Estimated by a model fitted to DFT

## wurtzite ZnO in P63mc, nearest-neighbour configuration of an interstitial Li atom and one Nb atom in place of a host Zn atom
ML-estimated HSE06 results
binding energy, neutral complex from neutral partners: -0.44 eV

## cubic diamond (C), substitutional Sr on the C sublattice paired with a H_i interstitial
estimated HSE06 results
binding energy (positive if they attract) (between neutral defects): 3.66 eV

## 3C-SiC, Sb on Si's site next to Te on Si's site
ML-HSE06 results
energy lowering upon pairing, Sb_Si(+1) + Te_Si(+2) → Sb_Si–Te_Si(+3): -1 eV

## α-quartz SiO2 in P3221, C on O's site next to I on O's site
surrogate HSE06 results
remark: shallow levels aren't counted
transition level above valence band (+3/+2): 1.07 eV

## zinc-blende AlAs, substitutional C on the Al site and an extra Cl atom between lattice sites on neighbouring sites
ML-predicted HSE06 results
binding energy (positive if they attract) (C_Al(-1) + Cl_i(-1) → C_Al–Cl_i(-2)): 0.82 eV

## rutile SnO2, first-neighbour pair formed by Sb occupying one Sn site and substitutional Sc on the Sn site
surrogate HSE06 results
binding energy in the neutral charge state: 2.62 eV

## monoclinic HfO2, N on O's site next to interstitial Cr
ML-predicted HSE06 results
remark: shallow levels aren't counted
transition level for -2/-3 relative to the VBM: 5.64 eV

## crystalline InGaZnO4, with Ga and Zn ordered in rows, Sr_Zn-Ti_Zn complex
surrogate HSE06 results
binding energy (positive if they attract) (Fermi level at the valence band's top): -0.07 eV

## cubic Y2O3 in Ia-3, nearest-neighbour configuration of substitutional Zr on the Y site and one Ta atom in place of a host Y atom
estimated HSE06 results
remark: shallow levels aren't counted
transition level below conduction band (+1/0): 0.71 eV

## zinc-blende GaP, C_i-Co_i complex
ML-estimated HSE06 results
energy gain upon C_i(0) + Co_i(+1) → C_i–Co_i(+1): 0.84 eV

## Si3N4 in P63/m, interstitial Zr diffusion, β-phase, charge 0
ML-estimated r2SCAN results
migration energy: 0.65 eV

## monoclinic ZrO2, extra Fe atom between lattice sites adjacent to one W atom in place of a host Zr atom
estimated HSE06 results
binding energy (positive if they attract) (Fermi level at the conduction band's bottom): 0.65 eV

## BAs, interstitial Cr atoms, q = +2, zinc-blende
estimated r2SCAN results
migration barrier: 2.18 eV

## wurtzite GaN, single Hf atom replacing Ga paired with a single N interstitial at nearest-neighbour distance
ML-estimated HSE06 results
binding energy (positive if they attract) (Hf_Ga(+1) + N_i(-1) → Hf_Ga–N_i(0)): 1.47 eV

## CaF2 in Fm-3m, nearest-neighbour pair of the F_Ca substitutional defect and one Al atom in place of a host Ca atom
surrogate HSE06 results
binding energy (positive if they attract) (Al_Ca(0) + F_Ca(-5) → Al_Ca–F_Ca(-5)): 1.7 eV

## wurtzite BeO in P63mc, single W atom replacing Be with the K_Be substitutional defect as its nearest neighbour
estimated HSE06 results
remark: shallow levels aren't counted
thermodynamic -2/-3 level above the valence band: 8.57 eV

## sapphire (Al2O3), Ca_Al-P_Al pair
surrogate HSE06 results
binding energy with the Fermi level at the valence band's top: -0.19 eV

## β-Ga2O3 in C2/m, Re at a Ga site next to Zr on the Ga site
ML-predicted HSE06 results
energy released by the reaction Re_Ga(+3) + Zr_Ga(+1) → Re_Ga–Zr_Ga(+4): -1.03 eV

## c-In2O3, nearest-neighbor pair of a Ge_In substitution and barium substituting for indium
surrogate HSE06 results
binding energy, neutral complex from neutral partners: 2.59 eV

## zinc-blende CdTe in F-43m, Ag on the Cd site paired with a Cr interstitial
ML-HSE06 results
remark: shallow levels aren't counted
transition level above valence band (0/-1): 1.34 eV

## zinc-blende GaAs, Al_Ga-Li_i pair
estimated HSE06 results
energy released by the reaction Al_Ga(0) + Li_i(+1) → Al_Ga–Li_i(+1): -0.06 eV

## GeO2 in P3121, C interstitial [-2], α-quartz
ML-HSE06 results
migration barrier: 2.04 eV

## CuAu-I ordered InGaAs2 in P-4m2, complex of the Cd-on-Ga substitution and the In monovacancy at nearest-neighbour separation, an ordered alloy
ML-HSE06 results
binding energy when E_F lies at the valence band's top: 1.06 eV

## cubic BN, Mo_B substitution next to substitutional sulfur on the nitrogen sublattice
surrogate HSE06 results
remark: shallow levels aren't counted
+4/+3 level, VBM-referenced: 0.39 eV